Surrogate-model predictions

| crystal | functional | remark | work of separation [J m-2] |
|---|---|---|---|
| P63/mmc Be(0001) on I-42d CuPN2(110) | ML-predicted r2SCAN+rVV10 | this method failed a lab check: work of separation | 3.07 |
| rhombohedral Zr3O(0001)/cubic NaCl(110) | ML-predicted r2SCAN+rVV10 | this method failed a lab check: work of separation | 0.74 |
| orthorhombic CaAg(010)/orthorhombic Cr3C2(001) | ML-predicted r2SCAN+rVV10 | - | 2.12 |
| rhombohedral LaAlO3(10-14)/tetragonal ZrO2(100) | ML-predicted r2SCAN+rVV10 | - | 1.87 |
| Ag(111) on KBr(001) | ML-predicted r2SCAN+rVV10 | this method failed a lab check: a work of adhesion's change between two substrates | 0.38 |
| orthorhombic Fe3C(010)/tetragonal SrMoO4(101) | ML-predicted r2SCAN+rVV10 | this method failed a lab check: work of separation | 0.86 |
| Pt(001) on 4H-type SiC(11−20) | ML-predicted r2SCAN+rVV10 | this method failed its lab check | 3.99 |
| Fm-3m Pb(111) on F-43m BAs(111)A | ML-predicted r2SCAN+rVV10 | this method failed a lab check: work of separation | 1.34 |
| Pm-3m NiAl(110) on Pnma TiB(001) | ML-predicted r2SCAN+rVV10 | - | 3.53 |
| P63/mmc PtSn(10-11) on R-3m Sr2NI(0001) | ML-predicted r2SCAN+rVV10 | this method failed a lab check: work of separation | 0.43 |
| loellingite FeAs2(010)/tetragonal CuInSe2(103) | ML-predicted r2SCAN+rVV10 | - | 0.91 |
| CuAu(101) on Ta2O5(111) (B-type pentoxide structure) | ML-predicted r2SCAN+rVV10 | this method failed a lab check: a work of adhesion's change between two substrates | 0.68 |
| tetragonal TiAlN2(001) [rock salt (100)]/tetragonal Hf5Te4(110) | ML-predicted r2SCAN+rVV10 | - | 1.29 |
| cubic ScPt3(111)/rhombohedral Ba3As2O8(0001) | ML-predicted r2SCAN+rVV10 | this method failed a lab check: work of separation | 0.99 |
| tetragonal WB(112)/bcc Mo(110) | ML-predicted r2SCAN+rVV10 | - | 5.04 |
| tetragonal TaAs(103)/D03 LaMg3(110) | ML-predicted r2SCAN+rVV10 | - | 2.18 |
| γ′-Cu3Al(021)/orthorhombic ScGe(111) | ML-predicted r2SCAN+rVV10 | - | 2.29 |
| tetragonal CoPt(101)/hexagonal Hf(0001) | ML-predicted r2SCAN+rVV10 | - | 5.07 |
| anti-ThCr2Si2-type Gd2BiO2(001)/WC-type ZrTe(11-20) | ML-predicted r2SCAN+rVV10 | - | 1.79 |
| tetragonal Cr5B3(001)/fcc Rh(100) | ML-predicted r2SCAN+rVV10 | - | 6.49 |
| cubic Mg3NF3(100)/trigonal BaZnO2(01-12) | ML-predicted r2SCAN+rVV10 | - | 1.24 |
| monoclinic TaSb2(20-1)/trigonal SnS2(0001) | ML-predicted r2SCAN+rVV10 | this method failed a lab check: work of separation | 0.3 |
| cubic LaS(100)/tetragonal NbAs(001) | ML-predicted r2SCAN+rVV10 | - | 2.16 |
| P63/mmc Be(0001) on P4/nmm BaHCl(001) | ML-predicted r2SCAN+rVV10 | this method failed a lab check: work of separation | 0.42 |